These calculated values have been blurred a little, so none is exact

compound; space group; system; functional; remark; result
AlN; -; Ga-Li pair (Ga_Al–Li_Al); approximate DFT-HSE06; -; complex binding energy (positive if bound) for (Ga_Al-Li_Al)[1−] from Ga_Al[0] + Li_Al[1−] 0.42 eV
baddeleyite-type HfO2; -; Si-Ti pair (Si_Hf–Ti_Hf); approximate DFT-HSE06; "some electrons of Si_Hf–Ti_Hf(-3) may be the host's own; some electrons of Si_Hf(-2) may be the host's own"; complex binding energy (positive if bound) for (Si_Hf-Ti_Hf)[3−] from Si_Hf[2−] + Ti_Hf[1−] -0.39 eV
4H-SiC; P63mc; O on C's site next to Ti on Si's site; approximate DFT-HSE06; -; complex binding energy (positive if bound) for (O_C-Ti_Si)[2+] from O_C[2+] + Ti_Si[0] 0.89 eV
θ-Al2O3; C2/m, No. 12; Au interstitial migration, singly negative; approximate DFT-r2SCAN; In r2SCAN a form with the displaced host atom further from the guest, or the host further rearranged, lies up to 0.5 eV below the lowest compact form; barrier to migration in the [0 1 0] direction 0.73 eV